NdTi6Ga3B7 (space group I-4) | ML-r²SCAN (remark: 4f levels left out) | predicted band gap 0.00 eV
Lu$_2$Sn$_2$O$_7$(110) (Fd-3m) on a Ba$_3$V$_2$O$_8$(0001) (R-3m) substrate | ML-r2SCAN+rVV10 with HSE06 band edges | valence band offset E$_v$(Lu$_2$Sn$_2$O$_7$) − E$_v$(Ba$_3$V$_2$O$_8$) 0.12 eV
P-3m1 TiSe2(0001) on P63/mmc MnTe(11-20) | ML-r2SCAN+rVV10 with HSE06 band edges (remark: this method failed a lab check) | Φ$_{Bn}$ 0.98 eV
RbPdAlF6 (space group Pnma), at 300 K | ML-r²SCAN | phonon thermal conductivity of the isotopically pure crystal 1.06 W/m·K
CuZn(110)/LaScO$_3$(010) stack | ML-r2SCAN+rVV10 (remark: this method failed a lab check) | interfacial work of separation 1.31 J m-2
titanium niobium boride Ti$_3$NbB (space group C2/m), (010) surface | ML-r²SCAN | workfunction 3.99 eV
zirconium tantalum nitride ZrTaN$_2$ (space group P4/mmm) | ML-vdW-DF-cx | formation enthalpy -1.51 eV/atom
P63/mmc InSe(0001) on F-43m CuI(110) | ML-r2SCAN+rVV10 with HSE06 band edges | valence band offset E$_v$(InSe) − E$_v$(CuI) -0.22 eV
amorphous Al$_{16.4}$Hf$_{16}$Si$_{6.6}$O$_{42.6}$N$_{18.3}$ | ML-r2SCAN+rVV10 (remark: a learned potential made the glass) | elastic modulus 158 GPa
S$_6$Sb$_3$Sc (space group Pbam) | ML-r2SCAN+rVV10 (remark: without LO-TO splitting) | ω$_{max}$(Γ) 367 cm^-1
Fm-3m ErAs(100) on Fm-3m ZrO2(111) | ML-r2SCAN+rVV10 with HSE06 band edges (remark: this method failed a lab check; 4f levels left out) | Φ$_{Bn}$ 1.01 eV
AlBi₇Cd₁₆Li₈S₃₂(010) surface (space group P1, triclinic) | ML-r²SCAN | IP 5.89 eV
MoI2Cl2O (space group I4) | ML-r2SCAN+rVV10 | m$_h$* 1.32 m_e
Sr2Dy2CuScTe6 (space group P21/m) | ML-HSE (remark: 4f levels left out) | predicted band gap 0.63 eV
Ge$_5$O$_{15}$Ta$_4$(0001) surface (space group P-3m1) | ML-r²SCAN | IP 6.12 eV
La (space group P63/mmc), dilute Sc solute | ML-r²SCAN | solution enthalpy referenced to the pure solute element 0.28 eV
MgCa2Si3O9 (space group P-1), K on Mg's site | ML-DD-RSH-CAM (remark: further charges may be stable) | (1+/0) thermodynamic transition level above the valence band edge 1.95 eV
strontium beryllium oxide SrBe$_4$O$_5$ (space group Cmm2) | ML-HSE | high-frequency dielectric constant 2.97
NbN contact to ZnO(000-1) | ML-r2SCAN with HSE06 band edges (remark: this method failed a lab check) | Φ$_{Bn}$ 0.11 eV
MoSe$_2$ monolayer on an In(101) electrode | ML-r2SCAN+rVV10 with HSE06 band edges (remark: this method failed a lab check) | Φ$_{Bn}$ 0.41 eV
Ca-Au-Ti compound CaAuTi (space group Pnma) | ML-r²SCAN (remark: without LO-TO splitting) | ω$_{max}$(Γ) 242 cm^-1
CuAlO$_2$(01-12) (R-3m) on a Ta$_2$O$_5$(100) (C2/c) substrate | ML-r2SCAN+rVV10 with HSE06 band edges | valence band offset E$_v$(CuAlO$_2$) − E$_v$(Ta$_2$O$_5$) 2.53 eV
tin copper plutonium chloride SnCu$_2$PuCl$_8$ (space group P-1) | ML-r2SCAN+U+rVV10 | predicted band gap 0.13 eV
cobalt oxide CoO$_2$ (space group C2/m) | ML-r2SCAN+U (remark: without LO-TO splitting) | ω$_{max}$(Γ) 679 cm^-1
BaMg$_2$Bi$_2$(0001) (P-3m1) on a SrTiO$_3$(100) (Pm-3m) substrate, lattice match 2 | ML-r2SCAN+rVV10 with HSE06 band edges | valence band offset E$_v$(BaMg$_2$Bi$_2$) − E$_v$(SrTiO$_3$) 3.66 eV
largely disordered PbW/amorphous Al$_2$O$_3$ | ML-r²SCAN (remark: a learned potential made the glass; this method failed a lab check) | effective workfunction Φ$_{eff}$ 4.12 eV
Zr(0001)/LaAlO$_3$(10−10) stack | ML-r2SCAN+rVV10 (remark: this method failed a lab check) | interfacial work of separation 1.97 J m-2
amorphous Al37Mg31Si18Ta14 oxide | an ML model of a learned potential | density 3.77 g cm⁻³
Li-Hf-Pt-Al compound LiHfPtAl (space group F-43m), $\mathrm{Mg_{Al}}$ center | ML-HSE (remark: further charges may be stable) | (0/1-) thermodynamic transition level above the valence band edge 0.00 eV
Ba$_2$CaMn$_8$P$_8$Y (space group P4/mmm) | ML-r2SCAN, quasi-harmonic to first order | mean linear thermal expansion coefficient at 300 K from r2SCAN 13.8 ppm/°C
molybdenum gallium boride Mo$_3$GaB$_3$ (space group Cmcm) | ML-r²SCAN | shear elastic modulus 165 GPa
Sc-Ni-Al compound ScNiAl$_3$ (space group Pnma) | ML-r²SCAN | plasma energy ħω_p 3.54 eV